Task: estimate the ML-r2SCAN with HSE06 band edges result for an Au atom occupying a Zn lattice site in ZnSnO3 in R3c, #161 (Δμ at the growth limit of lowest defect ΔHf) (remark: further charges may be stable).
Answer: formation energy with the Fermi level at midgap 1.33 eV

Q: What does ML-r2SCAN+rVV10 give for Zr0.68P0.32O1.27N0.6 glass (remark: a learned potential made the glass)?
A: The elastic modulus (E) is 125 GPa.

Task: estimate the ML-PBEsol result for TiNiAl in Cmcm.
Answer: shear modulus of elasticity 76 GPa

Task: estimate the ML-r2SCAN result for the interface between Ir3Rh and a-HfO2 (remark: a learned potential made the glass; this method failed a lab check).
Answer: metal gate effective work function 4.75 eV

Q: What does ML-r2SCAN+rVV10 give for amorphous Si43Ga29As28 oxide (remark: a learned potential made the glass)?
A: The volumetric mass density is 3.29 g cm⁻³.

Q: What does ML-HSE06 give for a vacancy on the Ca sublattice in Ca3Sb2 in P-3m1, #164 (remark: further charges may be stable)?
A: The (−/0) defect level above the top of the valence band is 0.01 eV.

Q: What does ML-r2SCAN give for Br5OMg5 in C2/m?
A: The estimated energy gap is 0.12 eV.

Q: What does ML-HSE06 give for Li vacancy in LiBTe2 in Pna21 (remark: further charges may be stable)?
A: The (−/0) defect level above the top of the valence band is 0.13 eV.